Values estimated by a neural network for possibly hypothetical materials (not first-principles results).

Task: estimate the ML-DFT-r2SCAN result for tetragonal ordered Mg$_{0.75}$Cd$_{0.25}$O (space group #123).
Answer: average linear thermal expansion coefficient at 300 K 12.8 ×10⁻⁶ K⁻¹

Q: What does ML-r2SCAN, quasi-harmonic to first order give for monoclinic Co2 Ni1 Rh1 Zr4 (space group #6)?
A: The mean linear thermal expansion coefficient at 300 K from r2SCAN is 8.7 ×10⁻⁶ K⁻¹.

Task: estimate the ML-r2SCAN+rVV10 result for monoclinic Ca2 Cu5 S6 Sb1 (space group #14).
Answer: average linear thermal expansion coefficient at 300 K 15.9 ×10⁻⁶ K⁻¹

Task: estimate the ML-r2SCAN, quasi-harmonic to first order result for tetragonal Be1 C2 Sc2 (space group #139).
Answer: mean linear thermal expansion coefficient at 300 K from r2SCAN 6.8 ×10⁻⁶ K⁻¹

Q: What does ML-DFT-r2SCAN give for cubic Hf11 N12 (space group #217)?
A: The average linear thermal expansion coefficient at 300 K is 6.9 ×10⁻⁶ K⁻¹.

Q: What does ML-DFT-r2SCAN give for hexagonal Bi1 O19 Ta7 (space group #188)?
A: The average linear thermal expansion coefficient at 300 K is 5.5 ×10⁻⁶ K⁻¹.

Q: What does ML-r2SCAN, quasi-harmonic to first order give for rhombohedral Al4 Cd2 Cu1 Na2 Pt1 (space group #166)?
A: The mean linear thermal expansion coefficient at 300 K from r2SCAN is 20.6 ×10⁻⁶ K⁻¹.

Task: estimate the ML-r2SCAN, quasi-harmonic to first order result for CaRh6B4 (space group P6/mmm).
Answer: mean linear thermal expansion coefficient at 300 K from r2SCAN 7.7 ×10⁻⁶ K⁻¹

Q: What does ML-DFT-r2SCAN give for monoclinic C$_{11}$H$_{22}$N$_2$S$_4$ (space group #4)?
A: The average linear thermal expansion coefficient at 300 K is 27.7 ×10⁻⁶ K⁻¹.

Task: estimate the ML-DFT-r2SCAN result for monoclinic P4 Pt1 Si4 (space group #5).
Answer: average linear thermal expansion coefficient at 300 K 5.0 ×10⁻⁶ K⁻¹

Q: What does ML-r2SCAN, quasi-harmonic to first order give for tetragonal La3 O2 Sc9 (space group #123)?
A: The mean linear thermal expansion coefficient at 300 K from r2SCAN is 11.0 ×10⁻⁶ K⁻¹.

Q: What does ML-r2SCAN, quasi-harmonic to first order give for cubic Co1 Rh1 Si1 (space group #216)?
A: The mean linear thermal expansion coefficient at 300 K from r2SCAN is 8.9 ×10⁻⁶ K⁻¹.

Q: What does ML-r2SCAN, quasi-harmonic to first order give for cubic O7 Yb2 Zr2 (space group #227)?
A: The mean linear thermal expansion coefficient at 300 K from r2SCAN is 9.5 ×10⁻⁶ K⁻¹.

Task: estimate the ML-r2SCAN, quasi-harmonic to first order result for monoclinic K1 O8 Pr1 Se2 (space group #14).
Answer: mean linear thermal expansion coefficient at 300 K from r2SCAN 16.6 ×10⁻⁶ K⁻¹

Task: estimate the ML-r2SCAN, quasi-harmonic to first order result for orthorhombic Fe1 Nb1 Ni4 Os7 (space group #65).
Answer: mean linear thermal expansion coefficient at 300 K from r2SCAN 7.1 ×10⁻⁶ K⁻¹

Q: What does ML-r2SCAN, quasi-harmonic to first order give for monoclinic Mg1 S5 Y4 (space group #6)?
A: The mean linear thermal expansion coefficient at 300 K from r2SCAN is 12.0 ×10⁻⁶ K⁻¹.

Task: estimate the ML-r2SCAN, quasi-harmonic to first order result for hexagonal B2 C9 Co19 (space group #186).
Answer: mean linear thermal expansion coefficient at 300 K from r2SCAN 8.7 ×10⁻⁶ K⁻¹

Task: estimate the ML-DFT-r2SCAN result for alpha-dicalcium pyrophosphate.
Answer: average linear thermal expansion coefficient at 300 K 9.8 ×10⁻⁶ K⁻¹

Q: What does ML-r2SCAN, quasi-harmonic to first order give for CsB12 (space group I-43m)?
A: The mean linear thermal expansion coefficient at 300 K from r2SCAN is 4.6 ×10⁻⁶ K⁻¹.

Q: What does ML-r2SCAN, quasi-harmonic to first order give for rhombohedral C1 Hf1 Zr2 (space group #166)?
A: The mean linear thermal expansion coefficient at 300 K from r2SCAN is 6.0 ×10⁻⁶ K⁻¹.

Q: What does ML-DFT-r2SCAN give for tetragonal Hf3 O10 Sr4 (space group #139)?
A: The average linear thermal expansion coefficient at 300 K is 7.8 ×10⁻⁶ K⁻¹.

Task: estimate the ML-r2SCAN, quasi-harmonic to first order result for orthorhombic Ag1 Ir3 (space group #62).
Answer: mean linear thermal expansion coefficient at 300 K from r2SCAN 9.0 ×10⁻⁶ K⁻¹

Q: What does ML-r2SCAN, quasi-harmonic to first order give for Nb3Tl2N (space group P4132)?
A: The mean linear thermal expansion coefficient at 300 K from r2SCAN is 9.6 ×10⁻⁶ K⁻¹.

Task: estimate the ML-r2SCAN, quasi-harmonic to first order result for hexagonal TiCr$_2$AlC$_2$ (chromium titanium aluminium carbide) (space group #194).
Answer: mean linear thermal expansion coefficient at 300 K from r2SCAN 7.3 ×10⁻⁶ K⁻¹